Crystal  Space group  Theory  Highest zone-center longitudinal optical phonon frequency [cm⁻¹]
In(OH)3  P212121  ML-r²SCAN  3435
SrCaTi2Te2O12  No. 38  ML-r²SCAN  849
SrZn(GaO3)F  No. 174  ML-r²SCAN  727
Sc3VO6  No. 148  ML-r²SCAN+U  713
LiInBr3  No. 11  ML-r²SCAN+rVV10  320
PdPtF6  No. 148  ML-r²SCAN  617
Sc(NF3)Cl3  P-1  ML-r²SCAN+rVV10  1816
K3Na2Bi5F20  P2  ML-r²SCAN  490
Lu3P5O12  No. 217  ML-r²SCAN  1035
MgGaScO4  No. 5  ML-r²SCAN  737
BaZn(SeO4)2  No. 147  ML-r²SCAN  936
RbK2BO3  Pmmn  ML-r²SCAN  1298
Ba3Pt6SeS13  No. 2  ML-r²SCAN+rVV10  423
RbVWO6  No. 46  ML-r²SCAN  985
K3In3C2Cl7F11  Pbca  ML-r²SCAN  1479
Gd4O4Se3  No. 38  ML-r²SCAN  546
Cd2Ge2As3P  No. 5  ML-r²SCAN  356
SrZr2F10  No. 15  ML-r²SCAN  654
SrMo3O6(VO4)2  No. 11  ML-r²SCAN+U  1039
Ca3HfSn2N6  No. 164  ML-r²SCAN  660
PmNbRh2Bi2  No. 31  ML-r²SCAN  225
Rb2NaAlF6  R-3m  ML-r²SCAN  658
CdBeTe2  Cm  ML-r²SCAN+rVV10  464
barysilite-type Pb3Si2O7  -  ML-r²SCAN  1066